- Sc3ON in R-3, (0001) surface: ML-DFT-r2SCAN surface energy 1.41 J/m2
- HfO$_2$ (001) (P4$_2$/nmc)/Mg$_2$Sn (111) (Fm$\bar{3}$m) junction: ML-r²SCAN+rVV10 with HSE06 band edges valence offset (film less substrate) -5.55 eV